* ScInGaSn4Pd6 [Pc]: ML-DFT-r2SCAN colour CIELAB (L*) 81.8
* orthorhombic Zr$_3$Nb$_2$P$_5$Pd$_5$ [Pnma, orthorhombic]: ML-DFT-r2SCAN colour CIELAB (L*) 76.1
* tetragonal ScPtCu [I4mm, tetragonal]: ML-DFT-r2SCAN colour CIELAB (L*) 70.0
* monoclinic LiAl$_{16}$Zn$_7$Au$_8$ [P2$_1$/m, monoclinic]: ML-DFT-r2SCAN colour CIELAB (L*) 81.3
* trigonal BaInBi [P3m1, trigonal]: ML-r2SCAN+rVV10 colour CIELAB (L*) 74.1
* Zn5Au3 [Cmmm]: ML-DFT-r2SCAN colour CIELAB (L*) 90.7
* tetragonal Y$_2$Fe$_4$GeN$_3$ [P$\bar{4}$m2, tetragonal]: ML-DFT-r2SCAN colour CIELAB (L*) 73.3
* trigonal Ca$_3$Cu$_2$Sn$_2$N$_4$ [P$\bar{3}$m1, trigonal]: ML-r2SCAN+rVV10 colour CIELAB (L*) 63.5
* rhombohedral SrF$_2$Ni$_2$In$_2$ [R$\bar{3}$m, rhombohedral]: ML-DFT-r2SCAN colour CIELAB (L*) 70.6
* orthorhombic ScMg$_2$Ir [Immm, orthorhombic]: ML-DFT-r2SCAN colour CIELAB (L*) 75.4
* orthorhombic NbNi$_6$Sb [Pmm2, orthorhombic]: ML-DFT-r2SCAN colour CIELAB (L*) 80.8
* tetragonal Nb$_4$CuCo$_3$ [P4mm, tetragonal]: ML-DFT-r2SCAN colour CIELAB (L*) 80.2
* Sc2PtGa5 [Cmcm]: ML-DFT-r2SCAN colour CIELAB (L*) 80.7
* tetragonal Ca$_2$Rh$_3$CoSn$_4$ [P$\bar{4}$m2, tetragonal]: ML-DFT-r2SCAN colour CIELAB (L*) 79.0
* orthorhombic TaAl$_2$P [Pnma, orthorhombic]: ML-DFT-r2SCAN colour CIELAB (L*) 76.4
* tetragonal Y$_8$Ir$_2$Al [I4/mmm, tetragonal]: ML-DFT-r2SCAN colour CIELAB (L*) 77.0
* Ca2CuIn [C2/m]: ML-DFT-r2SCAN colour CIELAB (L*) 83.7
* tetragonal Ca$_6$Ga$_2$NF [I4/m, tetragonal]: ML-DFT-r2SCAN colour CIELAB (L*) 65.4
* cubic Zr$_2$Fe$_{12}$Ge$_3$Bi$_2$ [Pm$\bar{3}$m, cubic]: ML-DFT-r2SCAN colour CIELAB (L*) 78.3
* monoclinic Ba$_2$Pd$_3$Si$_2$ [C2/m, monoclinic]: ML-DFT-r2SCAN colour CIELAB (L*) 71.8
* cubic SrMgAuBi [F$\bar{4}$3m, cubic]: ML-DFT-r2SCAN colour CIELAB (L*) 78.7
* orthorhombic Ca$_3$CuAu$_6$Ir$_4$ [Imm2, orthorhombic]: ML-DFT-r2SCAN colour CIELAB (L*) 79.8
* orthorhombic Ca$_4$Al$_9$ZnMo$_{12}$ [Pmn2$_1$, orthorhombic]: ML-DFT-r2SCAN colour CIELAB (L*) 78.7
* Ca8Si11 [Imm2]: ML-DFT-r2SCAN colour CIELAB (L*) 67.2